Estimates for ideal, clean interfaces

surrogate r²SCAN+rVV10 gives Pm-3n V3Si(110) on Pm-3m NdHg(111) a work of separation of 3.2 J/m². surrogate r²SCAN+rVV10 gives a Ga(010)/spinel-type MgGa₂O₄(001) stack (remark: this method failed a lab check: a work of adhesion's change between two substrates) a work of separation of 0.4 J/m². surrogate r²SCAN+rVV10 predicts that the Ti₃AlC₂(0001) (P6₃/mmc)/ZrO₂(001) (P4₂/nmc) interface (remark: this method failed a lab check: work of separation) has a work of separation of 3.2 J/m². surrogate r²SCAN+rVV10 gives the Sc₅Ge₃(0001) (P6₃/mcm)/TiGe₂(010) (Fddd) interface a work of separation of 2.4 J/m². surrogate r²SCAN+rVV10 gives P63/mmc Ti2AlN(0001) on Pm-3m HfIr3(100) a work of separation of 6.6 J/m². surrogate r²SCAN+rVV10 predicts that the SrTiN₂(001) (P4/nmm)/TlCl(100) (Pm3̄m) interface has a work of separation of 0.5 J/m². surrogate r²SCAN+rVV10 gives the InF₃(011̄2) (R3̄c)/Sr₃As₄(010) (Fdd2) interface a work of separation of 1.5 J/m². surrogate r²SCAN+rVV10 gives the ZrB₂(112̄0) (P6/mmm)/Bi(0001) (R3̄m) interface a work of separation of 1.3 J/m².